ML-r2SCAN+U gives Ni1 O6 Sr4 (No. 167) a Fröhlich polaron coupling constant for holes of 3.4. ML-r²SCAN gives Ba1 Cd1 O1 S1 (No. 119) a Fröhlich polaron coupling constant for holes of 2.82. ML-r²SCAN predicts that Al4As2S9 (P-43n) has a Fröhlich polaron coupling constant for holes of 1.96. ML-r2SCAN+rVV10 and r2SCAN gives Bi3 Ga1 Se8 Sn2 (No. 12) a Fröhlich polaron coupling constant for holes of 0.96. ML-r²SCAN predicts that Cd1 O7 P2 Tl2 (No. 15) has a Fröhlich polaron coupling constant for holes of 7.9. ML-r²SCAN gives As2 Cu1 (No. 96) a Fröhlich polaron coupling constant for holes of 0.051. ML-r²SCAN predicts that Be1 Mg1 O5 Sc2 (No. 55) has a Fröhlich polaron coupling constant for holes of 3.7. ML-r²SCAN predicts that Ni1 O2 Ra1 (No. 14) has a Fröhlich polaron coupling constant for holes of 6.4. ML-r²SCAN gives Ag2 S1 Te3 Ti1 Zn1 (No. 8) a Fröhlich polaron coupling constant for holes of 0.46. ML-r²SCAN gives Ag1 Al2 Cu1 S4 (No. 121) a Fröhlich polaron coupling constant for holes of 0.92. ML-r²SCAN gives Ac3In5S12 (C2/m) a Fröhlich polaron coupling constant for holes of 2.72. ML-r²SCAN predicts that C15H11F2NO (No. 2) has a Fröhlich polaron coupling constant for holes of 3.7. ML-r²SCAN predicts that B8SbO3 (C2/c) has a Fröhlich polaron coupling constant for holes of 0.42. ML-r²SCAN predicts that Al2 Hf1 La6 S14 (No. 143) has a Fröhlich polaron coupling constant for holes of 2.26. ML-r2SCAN+rVV10 and r2SCAN predicts that ordered Ba0.5Ca0.5Te2 (No. 125) has a Fröhlich polaron coupling constant for holes of 0.69. ML-r²SCAN gives Er2 Ge1 O5 (No. 141) a Fröhlich polaron coupling constant for holes of 4.7.